Estimated by a model fitted to DFT

- MoN(11-20) [P6_3mc]/K2Te(111) [Fm-3m]: ML-estimated r²SCAN+rVV10 (remark: this method failed a lab check: work of separation) interface separation energy 1.07 J/m^2
- Be(0001) bonded to SrMoO4(001): ML-estimated r²SCAN+rVV10 (remark: this method failed a lab check: a work of adhesion's change between two substrates) work of interfacial separation per unit area 0.46 J/m^2
- CuAu3(110) [Pm-3m]/Ni(100) [Fm-3m]: ML-estimated r²SCAN+rVV10 interface separation energy 3.41 J/m^2
- Ni3Sn4(001) [C2/m]/NbN(10-10) [P-6m2]: ML-estimated r²SCAN+rVV10 interface separation energy 1.95 J/m^2
- Pt(001) bonded to Ta2Si(101): ML-estimated r²SCAN+rVV10 (remark: this method has passed no lab check, and failed one on pairs that react) work of interfacial separation per unit area 5.34 J/m^2
- YAlO3(100) [Pnma]/SrSb2O6(10-11) [P-31m]: ML-estimated r²SCAN+rVV10 interface separation energy 1.55 J/m^2
- CaH2(100) [Pnma]/AlInN2(110) [Pmc2_1] [wurtzite (10-10)]: ML-estimated r²SCAN+rVV10 interface separation energy 1.56 J/m^2
- Ti2O3(0001) [R-3c]/Ga(100) [Cmce]: ML-estimated r²SCAN+rVV10 interface separation energy 1.77 J/m^2
- P21212 Pd7Se4(010) on P63/mmc Ti(0001): ML-estimated r²SCAN+rVV10 interface separation energy 4.04 J/m^2
- P4/mmm MnGa(001) on Fm-3m Co2MnAl(100): ML-estimated r²SCAN+rVV10 interface separation energy 4.92 J/m^2
- Nb6C5(110) [C2/m]/WTe2(001) [Pmn2_1]: ML-estimated r²SCAN+rVV10 interface separation energy 1.3 J/m^2
- I41/amd Sn(110) on P4/mbm Ta3B2(110): ML-estimated r²SCAN+rVV10 interface separation energy 3.14 J/m^2
- YbHg(110) [Pm-3m]/YPt2(111) [Fd-3m]: ML-estimated r²SCAN+rVV10 interface separation energy 2.76 J/m^2
- Zr(0001) on Ca-ended CaTiO3(010) (orthorhombic perovskite structure): ML-estimated r²SCAN+rVV10 (remark: this method failed a lab check: a work of adhesion's change between two substrates) work of interfacial separation per unit area 1.7 J/m^2
- P63/mmc Zr(10-10) on F-43m GaSb(100): ML-estimated r²SCAN+rVV10 (remark: this method failed a lab check: work of separation) interface separation energy 3.04 J/m^2
- Ru(0001) bonded to AlF3(10−10): ML-estimated r²SCAN+rVV10 (remark: this method failed a lab check: a work of adhesion's change between two substrates) work of interfacial separation per unit area 0.59 J/m^2
- Fm-3m TiC(100) on P63/mmc Ti(10-10): ML-estimated r²SCAN+rVV10 interface separation energy 3.99 J/m^2
- Im-3 IrP3(100) on I41/a BaMoO4(001): ML-estimated r²SCAN+rVV10 interface separation energy 0.57 J/m^2
- ThRh3(110) [Pm-3m]/CdS(100) [F-43m]: ML-estimated r²SCAN+rVV10 (remark: this method failed a lab check: work of separation) interface separation energy 2.22 J/m^2
- P6/mmm TaB2(0001) on P63/mmc Mg(10-10): ML-estimated r²SCAN+rVV10 interface separation energy 3.27 J/m^2
- Cu2CdSiTe4(001) [I-42m]/KCl(100) [Fm-3m]: ML-estimated r²SCAN+rVV10 interface separation energy 0.26 J/m^2
- HfSiS(001) [P4/nmm]/GeTe(100) [Fm-3m]: ML-estimated r²SCAN+rVV10 (remark: this method failed a lab check: work of separation) interface separation energy 0.29 J/m^2
- CsCuO(110) [Cmcm]/RbTmO2(0001) [R-3m]: ML-estimated r²SCAN+rVV10 interface separation energy 0.6 J/m^2
- Ba3P2O8(0001) [R-3m]/Ba2MgWO6(111) [Fm-3m]: ML-estimated r²SCAN+rVV10 interface separation energy 1.55 J/m^2
- PdCoO2(01-12) [R-3m]/LaMg3(110) [Fm-3m]: ML-estimated r²SCAN+rVV10 interface separation energy 3.03 J/m^2
- InTe(110) [Fm-3m]/GeO2(110) [P4_2/mnm]: ML-estimated r²SCAN+rVV10 (remark: this method failed a lab check: work of separation) interface separation energy 0.96 J/m^2
- W(110) [Im-3m]/TiSb2(110) [I4/mcm]: ML-estimated r²SCAN+rVV10 interface separation energy 3.53 J/m^2
- TaB2(10-11) [P6/mmm]/Co(111) [Fm-3m]: ML-estimated r²SCAN+rVV10 interface separation energy 4.39 J/m^2
- Ca(110) [Fm-3m]/YRh2(100) [Fd-3m]: ML-estimated r²SCAN+rVV10 interface separation energy 2.44 J/m^2
- Pm-3m ZrRu(100) on P-4m2 InGaSb2(001) [zincblende (100)]: ML-estimated r²SCAN+rVV10 (remark: this method failed a lab check: work of separation) interface separation energy 3.85 J/m^2
- W(111) [Im-3m]/Sn2S3(001) [Pnma]: ML-estimated r²SCAN+rVV10 (remark: this method failed a lab check: work of separation) interface separation energy 2.86 J/m^2
- Zr3Si(100) [P4_2/n]/CaF2(110) [Fm-3m]: ML-estimated r²SCAN+rVV10 (remark: this method failed a lab check: work of separation) interface separation energy 1.29 J/m^2